Estimates for ideal, clean interfaces

estimated r²SCAN+rVV10 run on V(110) deposited on Li2O(110) (antifluorite structure) (remark: this method failed a lab check: a work of adhesion's change between two substrates) finished: ideal work of separation (W_sep) = 1.6 J m⁻²
estimated r²SCAN+rVV10 run on Pnma NiGe(001) on P42/mnm IrO2(101) finished: separation work = 2.1 J m⁻²
estimated r²SCAN+rVV10 run on hexagonal Zn(0001) grown on cubic RbCl(110) (remark: this method failed a lab check: work of separation) finished: separation work = 0.3 J m⁻²
estimated r²SCAN+rVV10 run on cubic Au(110) grown on orthorhombic Cs2P3(001) (remark: this method failed a lab check: work of separation) finished: separation work = 0.5 J m⁻²
estimated r²SCAN+rVV10 run on Fm-3m Au(100) on P-3m1 Ac2O3(0001) (remark: this method failed a lab check: work of separation) finished: separation work = 1.4 J m⁻²
estimated r²SCAN+rVV10 run on hexagonal Co(0001) grown on cubic BAs(110) (remark: this method failed a lab check: work of separation) finished: separation work = 2.6 J m⁻²
estimated r²SCAN+rVV10 run on Fm-3m LaN(100) on F-43m InAs(100) finished: separation work = 1.1 J m⁻²
estimated r²SCAN+rVV10 run on rhombohedral PdCoO2(0001) grown on tetragonal WSi2(101) finished: separation work = 5.1 J m⁻²
estimated r²SCAN+rVV10 run on trigonal Ni2In3(0001) grown on rhombohedral RbTmO2(10-14) (remark: this method failed a lab check: work of separation) finished: separation work = 0.8 J m⁻²
estimated r²SCAN+rVV10 run on hexagonal Sc5Si3(0001) grown on orthorhombic Cu2CdSiSe4(010) (remark: this method failed a lab check: work of separation) finished: separation work = 2.1 J m⁻²
estimated r²SCAN+rVV10 run on P-3m1 PdTe2(0001) on Fm-3m Th(110) finished: separation work = 2.5 J m⁻²
estimated r²SCAN+rVV10 run on R-3m PdCoO2(0001) on I-42m Cu2CdGeSe4(001) (remark: this method failed a lab check: work of separation) finished: separation work = 2.1 J m⁻²
estimated r²SCAN+rVV10 run on orthorhombic SrHfO3(001) grown on orthorhombic CaSnO3(001) finished: separation work = 3.3 J m⁻²
estimated r²SCAN+rVV10 run on CuAu(101) deposited on LiAlO2(100) (γ-LiAlO2 structure) (remark: this method failed a lab check: a work of adhesion's change between two substrates) finished: ideal work of separation (W_sep) = 0.5 J m⁻²
estimated r²SCAN+rVV10 run on hexagonal Ti(10-10) grown on cubic HfW2(111) finished: separation work = 5.6 J m⁻²
estimated r²SCAN+rVV10 run on orthorhombic KCuO2(010) grown on tetragonal BaS3(100) finished: separation work = 0.2 J m⁻²